All values below are estimates from a machine-learned model of what the named method would give, not calculations or measurements. Some random noise has been added.

The ML-estimated HSE result for the pair binding energy (energy released on pairing) for neutral pair from neutral constituents of cobalt at an interstitial site neighboring nickel at an interstitial site (Co(i)–Ni(i)) in cubic Sc2O3 is 0.5 eV.
What does ML-estimated HSE give for the binding energy of the complex for neutral pair from neutral constituents (positive if bound) of a defect pair of interstitial Mn and interstitial Na in cubic scandium oxide (Ia3̄, #206)? 0.5 eV.
We consider Ir(111) deposited over 7.6 O atoms per square nanometre on VN(001) (rock salt structure) (remark: this method has passed no lab check, and failed one on pairs that react), for which the ML-estimated r2SCAN+rVV10 relaxed interfacial work of separation is about 0.81 J/m^2.
For reference, the ML-estimated HSE binding energy (positive if they attract) (between neutral defects) for the Cu-C pair (Cu(Ga)–C(i)) in CuAu-I ordered In0.5Ga0.5As (No. 115, long-range-ordered alloy) is 1.54 eV.
Here the association energy for neutral defects (energy released on pairing) for As on O's site next to Ca on Sc's site in cubic Sc2O3 (Ia-3) is given by ML-estimated HSE as 1.1 eV.
Evaluating the binding energy of the complex (neutral defects, energy cost of separating the pair) for a Mo–Nb defect pair (Mo_Ga–Nb_Ga) in zincblende gallium antimonide (F-43m) with ML-estimated HSE gives 0.5 eV.
Turning to the NiAl(110)/YOF(0001) (rhombohedral oxyfluoride structure) junction incorporating 4.0e14 F atoms per square centimetre (remark: not checked against measurements), the ML-estimated r²SCAN relaxed adhesion energy (work per area to split the interface, minimized over which surface keeps the impurity) amounts to 0.6 J/m^2.
Entry for Ir(111) deposited over 4.1 atoms of F per square nanometre on Ti-terminated Ti5Si3(10-11) (Mn5Si3 structure) (remark: not checked against measurements): ML-estimated r²SCAN work of separation (relaxed separated slabs minus the joined interface, per unit area, with the impurity on its preferred side) = 3.2 J/m^2.
